## ScNiGa2Al in I-4m2
ML-r2SCAN meta-GGA results
C66: 58.5 GPa

## Al20As33Se47 glass
ML-r2SCAN+rVV10 results
remark: a learned potential made the glass
mean coordination: 3.1

## Co5ZnAl4 in P4/mmm
ML-r2SCAN meta-GGA results
predicted band gap including spin-orbit coupling: 0.00 eV

## Li8ZrCrCuO9 in Pnma
ML-r2SCAN shifted to the HSE06 gap results
predicted absorption onset relative to the band gap: 0.101 eV